formula & symmetry & theory & m$_{e}$* in the ab plane [m0] \\
\hline
K$_{8}$Pb$_{4}$S$_{16}$Si$_{3}$Sn & I$\bar{4}$2m & ML-r²SCAN+rVV10 & 1.42 \\
RaGa2Si2O8 & P-3c1 & ML-r2SCAN & 0.44 \\
Sr$_{2}$MgH$_{6}$ (strontium magnesium hydride) & P$\bar{3}$m1 & ML-r2SCAN & 0.57 \\
CsAlC4N4 & I41/a & ML-r2SCAN & 7.1 \\
Br$_{2}$CdCl$_{2}$Fr$_{2}$ & I4/mmm & ML-r²SCAN+rVV10 & 0.39 \\
Cs$_{2}$F$_{3}$ISn & I4mm & ML-r²SCAN+rVV10 & 0.43 \\
SrCrF$_{6}$ (strontium chromium fluoride) & R$\bar{3}$ & ML-r²SCAN+U & 13.2 \\
F$_{3}$Ge$_{3}$O$_{4}$P & R3 & ML-r2SCAN & 1.97 \\
At$_{5}$GaMg & P4/ncc & ML-r²SCAN+rVV10 & 0.32 \\
AgGaGeSe4 & I-4 & ML-r²SCAN+rVV10 & 0.218 \\
SNAS (Al$_{3}$NbO$_{14}$Si$_{2}$Sr$_{3}$) & - & ML-r2SCAN & 10.8 \\
LiKIrF$_{6}$ (lithium potassium iridium fluoride) & P$\bar{3}$1c & ML-r2SCAN & 33 \\
Rb$_{2}$PtU$_{3}$O$_{12}$ (rubidium platinum uranium oxide) & R$\bar{3}$m & ML-r2SCAN & 12.6 \\
TlF3 & I4/mcm & ML-r²SCAN+U & 0.43 \\
gadolinium arsenate & I4$_{1}$/a & ML-r²SCAN+U & 0.62 \\
Bi$_{2}$ClFeO$_{4}$ & P4/mmm & ML-r2SCAN & 0.56 \\
BaBiGaO$_{6}$ (barium bismuth gallium oxide) & P$\bar{3}$1c & ML-r2SCAN & 0.86 \\
Na$_{2}$AgBiBr$_{6}$ (sodium silver bismuth bromide) & R3 & ML-r²SCAN+rVV10 & 0.74 \\
SrCaMg$_{2}$Br$_{8}$ (strontium calcium magnesium bromide) & R$\bar{3}$m & ML-r²SCAN+U+rVV10 & 0.35 \\
Na2Gd6HfTiS14 & P63 & ML-r2SCAN & 12.2 \\
CuRuF$_{6}$ (copper ruthenium fluoride) & P$\bar{3}$1c & ML-r2SCAN & 7.4 \\
LaY2Ag3S6 & P-421m & ML-r2SCAN & 0.57 \\
Ba$_{4}$ZrO$_{6}$ (barium zirconium oxide) & R$\bar{3}$c & ML-r2SCAN & 2.80 \\
Sr6CdHf(BO3)6 & R-3 & ML-r2SCAN & 0.64 \\